| Formula | Symmetry | System | Method | Remark | Transition level above valence band (0/-1) [eV] |
|---|---|---|---|---|---|
| Ca₂ZnSiSe₄ | Pmn2₁, #31 | Si antisite on the Zn site | ML-r²SCAN with HSE06 band edges | further charges may be stable | 1.63 |
| molybdenum trioxide (MoO₃) | P2₁/m, #11 | N on the O site | ML-HSE06 hybrid DFT | further charges may be stable | 2.03 |
| Sr₂BeHfS₅ | Cmc2₁, #36 | Sr antisite on the S site | ML-r²SCAN with HSE06 band edges | further charges may be stable | 2.40 |
| Ba₂SrAs₄ | Fdd2, #43 | Cu on the As site | ML-DD-RSH-CAM | further charges may be stable | 0.87 |
| ZnAl₂SnSb₄ | P-42m, #111 | Si on the Sb site | ML-r²SCAN+rVV10 with HSE06 band edges | further charges may be stable | 0.02 |
| Ca2BiF | P21/c | Cl on F's site | ML-HSE06 hybrid DFT | further charges may be stable | 1.45 |
| Al₂GeSe | I-42d, #122 | Se antisite on the Al site | ML-HSE06 hybrid DFT | further charges may be stable | 0.81 |
| double perovskite Sr₂CaWO₆ | P2₁/c, #14 | Li on the Ca site | ML-r²SCAN with HSE06 band edges | further charges may be stable | 1.20 |
| Ba₂(AsO₄)F | Pbcm, #57 | C on the As site | ML-HSE06 hybrid DFT | further charges may be stable | 1.96 |
| SrZnAsF | P4/nmm, #129 | Ti on the Zn site | ML-HSE06 hybrid DFT | further charges may be stable | 1.49 |
| AgAs₂PS₂ | I-4m2, #119 | Ag vacancy | ML-HSE06 hybrid DFT | further charges may be stable | 0.08 |
| PbCuScTe3 | Cmcm | Eu on Sc's site | ML-r²SCAN with HSE06 band edges | further charges may be stable | 0.21 |
| germanium disulfide (GeS₂) | Fdd2, #43 | N on the S site | ML-HSE06 hybrid DFT | further charges may be stable | 1.30 |
| Ca₄Nb₂O₉ | P2₁/c, #14 | W on the Nb site | ML-r²SCAN with HSE06 band edges | further charges may be stable | 4.54 |
| SrCaZnP2 | Cmc21 | Ni on Zn's site | ML-DD-RSH-CAM | further charges may be stable | 0.76 |
| Mg₂InO₄ | P2₁/m, #11 | F on the O site | ML-DD-RSH-CAM | further charges may be stable | 3.55 |
| Ag₂ZnGeTe₃S | Cm, #8 | Zn vacancy | ML-HSE06 hybrid DFT | further charges may be stable | 0.10 |
| Ca2Ge3O8 | C2/m | N on O's site | ML-HSE06 hybrid DFT | further charges may be stable | 2.04 |
| Rb₂NpF₆ | P-31m, #162 | Rb antisite on the F site | ML-HSE06 hybrid DFT | further charges may be stable | 4.22 |
| Cu₂TiSe₃ | C2/m, #12 | H at an interstitial site | ML-r²SCAN with HSE06 band edges | further charges may be stable | 0.74 |
| Be2ZnGa3CuTe8 | P-1 | Ga vacancy | ML-HSE06 hybrid DFT | further charges may be stable | 0.15 |
| Y₃BeAlS₇ | P6₃, #173 | Mg on the Y site | ML-r²SCAN with HSE06 band edges | further charges may be stable | 0.66 |
| yttrium(III) telluride (Y₂Te₃) | R-3m, #166 | Mg on the Y site | ML-HSE06 hybrid DFT | further charges may be stable | 0.04 |
| CdGa2S4 | Cccm | S on Ga's site | ML-r²SCAN with HSE06 band edges | further charges may be stable | 1.56 |